Machine-learning estimates, not calculations

InGaAs₂ (P4̄m2), interstitial Mo diffusion, ordered zinc-blende, neutral by estimated DFT (r2SCAN) -> migration barrier 0.68 eV
BN (F4̄3m), migration of the Se_N–Vac_N pair, zinc-blende, +2 charge state by surrogate hybrid DFT (HSE06) -> migration barrier 7.6 eV
ZrO₂ (P2₁/c), interstitial Ni diffusion, monoclinic, +1 charge state by ML-predicted DFT (r2SCAN) -> migration barrier 2.49 eV
GaN (P6₃mc), migration of the Zr_Ga–Vac_Ga pair, wurtzite, -2 charge state by ML-DFT (r2SCAN) -> migration barrier 2.39 eV
ZnSe (F4̄3m), interstitial W diffusion, zinc-blende, +1 charge state by ML-estimated hybrid DFT (HSE06) -> migration barrier 1.04 eV
BAs (F4̄3m), migration of the Nb_B–Vac_B pair, zinc-blende, -1 charge state by surrogate DFT (r2SCAN) -> migration barrier 3.85 eV
GaAs (F4̄3m), migration of the Cl_As–Vac_As pair, zinc-blende, -1 charge state by ML-DFT (r2SCAN) -> migration barrier 2.51 eV
Y₂O₃ (Ia3̄), migration of the Cl_O–Vac_O pair, bixbyite, +1 charge state by ML-predicted hybrid DFT (HSE06) -> migration barrier 2.78 eV
AlAs (F-43m), Si migration by the interstitial mechanism, zinc-blende, charge +2 by ML-estimated DFT (r2SCAN) -> migration barrier 1.11 eV
GaP (F4̄3m), interstitial Ge diffusion, zinc-blende, neutral by estimated DFT (r2SCAN) -> migration barrier 0.78 eV
CaF₂ (Fm3̄m), interstitial As diffusion, fluorite-type, -1 charge state by ML-predicted hybrid DFT (HSE06) -> migration barrier 0.68 eV
ZnTe (F4̄3m), migration of the Zr_Zn–Vac_Zn pair, zinc-blende, neutral by ML-DFT (r2SCAN) -> migration barrier 1.45 eV
TiO₂ (I4₁/amd), interstitial Mo diffusion, anatase, +3 charge state by estimated DFT (r2SCAN) -> migration barrier 1.57 eV
Sc2O3 (Ia-3), Pt migration by the interstitial mechanism, bixbyite, charge 0 by ML-predicted DFT (r2SCAN) -> migration barrier 1.47 eV
CdTe (F4̄3m), interstitial I diffusion, zinc-blende, -1 charge state by ML-DFT (r2SCAN) -> migration barrier 0.84 eV
Si (Fd3̄m), interstitial Sb diffusion, diamond-cubic, +3 charge state by estimated DFT (r2SCAN) -> migration barrier 1.53 eV